All values below are estimates from a machine-learned model of what the named method would give, not calculations or measurements. Some random noise has been added.

Q: What is the ML-r2SCAN interface segregation energy (lowest-energy interface site minus semiconductor bulk site) for HfSi2 (C49) on Ge(001) with tin on a host lattice site at the interface (remark: an idealized interface)? A: about -0.2 eV.
The ML-r2SCAN number for the bulk-to-interface segregation energy of tin on a host lattice site where a-ErLaO3 meets Si(001) (remark: an idealized interface; a learned potential made the glass) is 0.4 eV.
Using ML-r2SCAN, we find that the segregation energy (best interface site versus semiconductor bulk, negative values favour pile-up) for magnesium on the Si sublattice sitting between the NiGe (MnP type) film and the SiGe(110) surface (remark: an idealized interface) is about -2.4 eV.
In this work, the interface segregation energy (referenced to the dopant inside the semiconductor, negative if the best interface site attracts it) for the chromium interstitial placed at the Ti2Ga3-on-Si(111) interface (remark: an idealized interface) at the ML-r2SCAN level is -2.2 eV.
With ML-r2SCAN, the segregation energy per dopant atom for chlorine at an interstitial site where Ba (bcc) meets Si(001) (remark: an idealized interface) is about -7.63 eV.
Based on ML-r2SCAN, the bulk-to-interface segregation energy for interstitial manganese where Ni3Si meets SiGe(001) (remark: an idealized interface) is estimated at -2.7 eV.
Method: ML-r2SCAN; property: interface segregation energy; structure: one gold atom in an interstitial position at the interface of Pb (fcc) on Si(001) (remark: an idealized interface); value: -3.2 eV.
Question: For substitutional zinc at the Si(001) face beneath a layer of a-Hf0.6Mg0.4O1.6 (remark: an idealized interface; a learned potential made the glass), what is the dopant segregation energy (positive if the dopant prefers the semiconductor interior to every interface site) in ML-r2SCAN? Answer: about -0.2 eV.
The ML-r2SCAN functional places the dopant segregation energy (positive if the dopant prefers the semiconductor interior to every interface site) for interstitial vanadium at the interface that Si(110) forms with V3Sn (relaxed from COD 1540204) (remark: an idealized interface) at -2.82 eV.
Estimated minimum segregation energy (interface minus semiconductor interior, at the most favourable site) for boron on the Si sublattice at the boundary between Si(111) and a film of Ti3Ga (remark: an idealized interface) (ML-r2SCAN): about -0.58 eV.
The best-site segregation energy that ML-r2SCAN assigns to one silver atom in an interstitial position at the interface of SiGe(001) with an overlayer of alpha-FeSi2 (remark: an idealized interface) is -1.8 eV.
We report the ML-r2SCAN bulk-to-interface transfer energy (dopant energy at the best interface site minus that in the semiconductor) for the sodium interstitial at the interface between a-Zr0.7La0.3O1.85 and Si(001) (remark: an idealized interface; a learned potential made the glass) as -2.2 eV.
